Estimates, from a fitted model

Columns: ML-estimated band-gap energy [electron-volts]; ML-estimated total thermal conductivity [W/(m K)]; ML-estimated formation enthalpy [eV/atom]; ML-estimated modulus of compression [GPa]; ML-estimated maximum zone-centre phonon frequency [cm^-1]
BiSe0.94S0.06I is 1.33 0.61 -0.36 23.0 217
Cs<sub>2</sub>NaCe<sub>0.15</sub>La<sub>0.85</sub>Cl<sub>6</sub> is 5.08 0.66 -2.50 19.7 262
Cd<sub>3</sub>Li<sub>2</sub>O<sub>12</sub>S<sub>4</sub> is 4.97 1.53 -1.60 40.1 1058
Cs<sub>5</sub>IO<sub>6</sub> is 2.87 0.62 -1.41 31.6 599
LaPr2TaTeO10 is 3.72 1.48 -3.07 137 794
Cs<sub>2</sub>Te<sub>4</sub>Zn<sub>3</sub> is 2.71 0.76 -0.86 21.7 203
Sr<sub>2</sub>Pt<sub>0.98</sub>Pd<sub>0.02</sub>N<sub>2</sub> is 0.73 3.33 -0.75 79 755
CdNa<sub>2</sub>Se<sub>6</sub>Sn<sub>2</sub> is 2.12 0.88 -0.70 20.6 266
BaIn<sub>2</sub>MnSe<sub>5</sub> is 1.69 0.70 -1.07 34.1 257
HoO<sub>3</sub>Zn is 4.05 4.64 -2.81 161 646
RhNbO3.6S0.4 is 1.32 4.38 -1.95 195 767
IPS is 2.31 2.05 -0.18 13.2 507
CaPtAs2O7 is 2.65 3.22 -1.70 68 918
MnP<sub>2</sub> is 0.38 13.6 -0.46 137 496
AgCaSe<sub>3</sub>Y is 2.19 1.15 -1.67 53 207
RbTa3Se2O12 is 3.93 2.03 -2.29 63 978